Surrogate-model predictions

Sr on Ge's site next to interstitial C in alpha-quartz GeO2 [P3121] was studied in ML-HSE06, where its binding energy E_b (Sr_Ge′′ + C_i•• → (Sr_Ge–C_i)×, isolated defects minus complex) equals 4.03 eV.

Sn_i diffusion in cuprite Cu2O [Pn-3m] (q=+4) was studied in ML-predicted HSE06, where its migration barrier equals 1.14 eV.

Within surrogate HSE06, Sc on Y's site next to interstitial Be in cubic Y2O3 [Ia-3] is found to have a binding energy E_b (Sc_Y′ + Be_i′ → (Sc_Y–Be_i)′′, isolated defects minus complex) of 0.2 eV.

Within surrogate HSE06, a defect pair of a Mn interstitial and a Li interstitial in cubic ZnSe (remark: shallow levels aren't counted) is found to have a (0/+1) CTL above the VBM of 2.01 eV.